Estimates, from a fitted model

# ML-estimated bandgap [electronvolts]; ML-estimated modulus of elasticity [GPa]
Ba0.75Mg0.25Se | 3.02 57
Sr₃As₂O₈ | 5.33 104
Na₁₆Nb₂ON₈ | 2.12 71
Rb3Bi1.2Sb0.8Br9 | 2.34 18.2
BaBeS₂ | 3.84 81
Cs2AgBiBr2.3I3.7 | 2.06 21.6
Ho₂Zr₂S₇ | 1.63 101
Cs₂CdGeSe₂S₂ | 2.82 23.5
Sb₀.₀₈Bi₀.₉₂AsTeSe₂ | 0.40 48.1
KAuH3 | 3.29 24.5
Pr₃W(ClSe₂)₃ | 1.60 64
Cs₂FeSn₃Se₈ (P2₁) | 1.52 26.2
Zn₂W₀.₃Mo₀.₇Cl₂O₃ | 3.12 55
Si₀.₀₁C₀.₉₉O₂ | 9.09 11.2
Ho₂TeO₂ | 2.15 108
RbSrCO₃H | 5.65 44.1
BaZn0.95Cu0.05SeO | 2.56 74
SrIn₁.₇₅Ga₀.₂₅As₂ | 0.47 74
Ag₀.₉₆Li₀.₀₄GaO₂ | 2.71 123
Rb₂Bi₈S₁₃ | 1.06 43.6
In₂Se₂.₆Te₀.₄ | 1.56 32.0
Rb₂TiCu₁.₉₈Ag₀.₀₂S₄ | 2.20 52
Sb3Nb2O9 | 2.88 95
NaInS₁.₂Se₀.₈ | 2.63 64